Rough figures, taken from calculations and perturbed at random

HfZrO₄ [Pc], W(Hf)-Oᵢ, an ordered alloy by approximate DFT-HSE06 => binding energy Eb (positive if bound) for (W(Hf)–Oᵢ)⁰ formed from W(Hf)²⁺ + Oᵢ²⁻ 0.94 eV
bixbyite In2O3 [Ia-3], Sn on In's site next to Zn on In's site by approximate DFT-HSE06 => binding energy Eb (positive if bound) for neutral defects 1.66 eV